According to ML-r²SCAN, Al3Sn2F17 [Cmcm] has an enthalpy of formation of -3.28 eV/atom.
According to ML-r²SCAN, NbCrCo2 [I4/mmm] has an enthalpy of formation of 0.05 eV/atom.
According to ML-r²SCAN+rVV10, Ag2HgSnTe2S2 [P1] has an enthalpy of formation of -0.19 eV/atom.
At the ML-r²SCAN+rVV10 level, C4H14Cl2N2O [C2/c] shows an enthalpy of formation of -0.45 eV/atom.